Estimates, from a fitted model

For each compound: ML-estimated high-frequency dielectric constant; ML-estimated melting temperature T_m [kelvin]
Al0.94In0.06N | 4.28, 2469
NaGd3S5 | 6.3, 1745
Y0.7VBi0.3S4 [I41/amd] | 7.7, 1373
BaNd2B2O7 | 3.52, 1768
CoZn3Ge4O12 | 3.28, 1552
C2Dy2S7 | 5.4, 1020
AlSi3AgSe8 | 6.2, 1027
Fe0.153Ge0.017ZrSe2 | 11.6, 1607
Tb6FeGe6Te12S4 | 14.7, 1230
ZnAs4 | 15.1, 899
Al0.31Ga0.69N | 4.75, 2250
TbCoBr3Cl2 | 3.53, 781
SrMg2Fe6Se12 | 8.7, 1145
ZnBi0.06Sb1.94Te4 | 24.9, 787
Cu0.1Ag0.9Cl | 3.89, 660
Ga0.6Al0.4As | 9.7, 1480
Cs2La4Mo5O22 | 3.84, 1585
SnV4S8 | 12.7, 1527
AgNb(AsO4)2 | 3.94, 1146
K3Co2F7 | 2.05, 1149
silver hydride | 7.6, 696
Ca3CoScS6 | 5.8, 1592
Sm2MgO4 | 4.08, 2257
Pr1.99Nd0.01O3 | 4.40, 2387
Ba5B2O8 | 3.39, 1769
NbBiF8 | 2.65, 601
AlTlS2 | 6.0, 1148
Ge2Sb2Te4O | 29.4, 768
Sb4FeS7 | 11.3, 879
RbCl3 [I4/mcm] | 2.89, 431
Sn2Bi2Te4Se | 33.9, 865
Pb0.4Ca0.6Te2O5 | 4.40, 1078